{"formula": "In2SiF2", "sg": "P-3m1", "xc": "ML-HSE06+D3", "predicted band gap [eV]": 0.16}